1. Ca4Ru6O19 (I23): ML-r2SCANh ε(0) 24
2. NaLiPdS2 (Cc): ML-r2SCAN ε(0) 12
3. SrIrF5 (P-1): ML-PBE0 ε(0) 5.4
4. Ba2Li2Y2HfF16 (Cc): ML-PBE0 ε(0) 11
5. Na2BeF4 (R-3): ML-r2SCAN ε(0) 4.8
6. Bi3Ta2NSeS7 (Cm): ML-r2SCAN+rVV10, with PBEsol+U's ε∞ ε(0) 49
7. AlSnTe3 (P-31m): ML-r2SCAN+rVV10 ε(0) 14
8. Na2KAsO4 (Amm2): ML-r2SCAN ε(0) 6.5
9. AgAlSnSe4 (I-4): ML-r2SCANh ε(0) 9
10. Pr3ZrAs2F7 (P6_3/mmc): ML-r2SCAN ε(0) 29
11. Ni5V2O8 (Immm): ML-r2SCAN+U, with HSE06's ε∞ ε(0) 12
12. CaMnBr4 (C2/m): ML-r2SCAN+U and HSE06 ε(0) 7